Output of a DFT surrogate for materials that may not exist (not calculations)

| formula | space group | theory | remark | result |
|---|---|---|---|---|
| Zr0.94Sr0.06O1.181N0.506 glass | - | ML-r2SCAN with HSE06's shift | a learned potential made the glass; this method failed a lab check | predicted Eg (Tauc) 3.37 eV |
| InGaP (31.25% In)/In0.8125Ga0.1875As0.625P0.375 interface, strained to In0.75Al0.25As (001) | - | ML-HSE06 with spin–orbit coupling | this method failed a lab check | valence-band offset (In0.3125Ga0.6875P minus In0.8125Ga0.1875As0.625P0.375) 0.05 eV |
| Co5Fe2Sc6As2O17 | P-6m2 | ML-r2SCAN+U | - | heat of formation -2.38 eV/atom |
| Cu6CaZrLa6O18 | R-3 | ML-r²SCAN | - | hole effective mass mh* 3.6 m₀ |
| AuGaS2 | C2/c | ML-r2SCAN+rVV10 | - | hole effective mass mh* 0.60 m₀ |
| amorphous Al62La38 oxynitride with 47% N | - | ML-r2SCAN+rVV10 | a learned potential made the glass | E_form -2.45 eV/atom |
| Td-MoTe2–1L-α-In2Se3 (tetrahedral In down) interface | - | ML-r2SCAN+rVV10 with HSE06 band edges | this method failed a lab check | ΦBn 0.81 eV |
| tellurium in platinum at 750 K | - | ML-r²SCAN | - | ΔG_seg at grain boundaries -0.72 eV |
| FeCo3Re6NiAu2 | Cm | ML-r²SCAN | - | bulk modulus B 260 GPa |
| Pt(111)–1L-h-BN interface | - | ML-r2SCAN+rVV10 | - | unrelaxed separation energy per unit area 0.49 J m⁻² |
| ordered BaTe1.5Se6.5Mo3 | Imm2 | ML-r²SCAN | - | r2SCAN high-frequency relative permittivity 10.9 |
| BiRbClF3 | P-6m2 | ML-r²SCAN | - | isotopically pure average lattice thermal conductivity at 300 K (r2SCAN, BTE) 0.86 W m⁻¹ K⁻¹ |